1. P21/m HfS3(001) on R-3 SbI3(0001): ML-r2SCAN+rVV10 with HSE06 band edges VBM of HfS3 relative to SbI3 -0.5 eV
2. RaGeO3 (Pm-3m, #221), O interstitial (O(i)): an ML model of the study of a defect (r2SCAN, against HSE06's band edges) (remark: further charges may be stable) defect formation energy E_f (E_F at midgap, most favorable chemical potentials) 2.9 eV
3. Al3VO6 (aluminum vanadium oxide) (R-3, #148), (10-11) slab, from the bulk band edges: ML-DFT (r2SCAN) ionization potential 5.3 eV
4. Ca2I2O7 (C2/m, #12), vacancy on the O sublattice (V(O)): ML-hybrid DFT (HSE06) (remark: further charges may be stable) charge-state transition level (0/+) referenced to the VBM 1.9 eV
5. monolayer GaTe on Rh(110): ML-r2SCAN+rVV10 unrelaxed separation energy per unit area 1.7 J/m²
6. Pb2BaF6 (lead barium fluoride) (P42/mnm, #136): ML-r2SCAN+U (remark: without LO-TO splitting) top zone-centre optical mode 380 cm⁻¹
7. Fm-3m NiSi2(111) on Pnma SrY2O4(001): ML-r2SCAN+rVV10 with HSE06 band edges (remark: this method failed a lab check) Schottky barrier height for electrons 1.4 eV
8. Pd2FeO3 (palladium iron oxide) (P-31m, #162): ML-hybrid DFT (HSE06) estimated bandgap energy 0.0 eV
9. c-BN(110) contacted by YSi(010): ML-r2SCAN+rVV10 with HSE06 band edges (remark: this method failed a lab check) Schottky barrier height for electrons 2.1 eV
10. SrMgMnF7 (strontium magnesium manganese fluoride) (P21/c, #14): ML-r2SCAN+U m_e* 17 mₑ
11. Mo(110)/KCl(110) stack: ML-r2SCAN+rVV10 with HSE06 band edges Schottky barrier height for electrons 1.8 eV
12. CaZn3Pt4O12 (calcium zinc platinum oxide) (Im-3, #204), Ca antisite on the Pt site (Ca(Pt)), in the growth environment that most promotes this defect: ML-r2SCAN with HSE06 band edges (remark: further charges may be stable) formation energy (E_F = E_g/2) 2.5 eV
13. Nb3Au on Ge(111): ML-DFT (r2SCAN) interfacial energy σ 0.4 J/m²
14. Na4MgCu7F20 (sodium magnesium copper fluoride) (Cmmm, #65): ML-DFT (r2SCAN) effective mass of a hole (m*_h) 9 mₑ
15. intermetallic MgHf2Os (Fm-3m, #225), (110) slab: ML-DFT (r2SCAN) work function 4.0 eV
16. MgGa2SnP4 (I-42m), temperature: 300: ML-r2SCAN+rVV10 r2SCAN-BTE orientationally averaged lattice thermal conductivity at 300 K in the isotopically pure limit 33 W m-1 K-1